Surrogate-model predictions

I4/mmm TiAl3(112) on Pnma Sr2Ge(001) | ML-predicted r2SCAN+rVV10 (remark: this method failed a lab check: work of separation) | work of separation: 1.35 J/m²
TlSe (100)/InP (111)B interface | ML-predicted r2SCAN+rVV10 | work of separation: 0.89 J/m²
Ti₃InN (100)/Mo₂B (211) interface | ML-predicted r2SCAN+rVV10 | work of separation: 4.14 J/m²
Cmcm CsCuO(110) on R-3c CaCO3(10-11) | ML-predicted r2SCAN+rVV10 | work of separation: 0.72 J/m²